A fitted model's guesses:

| compound | space group | theory | r2SCAN gap without the coupling [eV] |
|---|---|---|---|
| rhombohedral ScWN3 | R3c, rhombohedral | ML-r2SCAN | 1.8 |
| tetragonal Ag2CdSiTe4 | I-4, tetragonal | ML-r2SCAN | 1.0 |
| MgHgS2 | I-42d | ML-r2SCAN | 1.8 |
| AgGe3BO8 | Aem2 | ML-r2SCAN | 2.6 |
| hexagonal CsScPo2 | P63/mmc, hexagonal | ML-r2SCAN | 0.9 |
| orthorhombic Cs2MoSe4 | Pnma, orthorhombic | ML-r2SCAN | 1.3 |
| orthorhombic Na2SiO3 | Cmc21, orthorhombic | ML-r2SCAN | 4.7 |
| cubic PbSr6O8 | Fm-3m, cubic | ML-r2SCAN | 2.1 |
| monoclinic LiPSe2 | Cc, monoclinic | ML-r2SCAN | 1.1 |
| trigonal Rb2Cd2Te2O7 | P-31m, trigonal | ML-r2SCAN | 3.6 |
| Ba3Ag3InSe6 | Cmc21 | ML-r2SCAN | 1.2 |
| tetragonal YGeO3 | P41212, tetragonal | ML-r2SCAN | 4.1 |
| monoclinic Na8In8S19 | Cm, monoclinic | ML-r2SCAN | 1.8 |
| triclinic CdZnSeS | P-1, triclinic | ML-r2SCAN | 1.6 |
| rhombohedral AlCr2VS6 | R3m, rhombohedral | ML-r2SCAN | 0.5 |
| orthorhombic Rb2WS4 | Pnma, orthorhombic | ML-r2SCAN | 2.1 |
| triclinic C17H14N2O3 | P-1, triclinic | ML-r2SCAN | 2.5 |
| rhombohedral YBr3 | R-3, rhombohedral | ML-r2SCAN | 4.3 |
| monoclinic Pb3Se2I2 | C2/m, monoclinic | ML-r2SCAN | 1.5 |
| cubic Rb6MgH8 | Fm-3m, cubic | ML-r2SCAN | 3.0 |
| triclinic Si6H8O4 | P-1, triclinic | ML-r2SCAN | 3.8 |
| triclinic AlPSe4 | P-1, triclinic | ML-r2SCAN | 1.8 |
| La(OH)2I | P21/m | ML-r2SCAN | 3.5 |
| monoclinic Cs3NaMg2Sn2 | Pm, monoclinic | ML-r2SCAN | 0.4 |
| CaPb4SBr2F6 | Cmm2 | ML-r2SCAN | 2.7 |
| Mg2OSe | Cm | ML-r2SCAN | 2.8 |
| monoclinic BaZnB2O5 | C2, monoclinic | ML-r2SCAN | 4.3 |
| tetragonal CdAl2Se4 | I-4, tetragonal | ML-r2SCAN | 2.7 |
| monoclinic POF | P21/c, monoclinic | ML-r2SCAN | 4.2 |
| Fr2LiIrF6 | Fm-3m | ML-r2SCAN | 2.8 |
| monoclinic Ag2AlP3O10 | P21/c, monoclinic | ML-r2SCAN | 3.1 |
| orthorhombic Rb2Be3Se4 | Ibam, orthorhombic | ML-r2SCAN | 3.5 |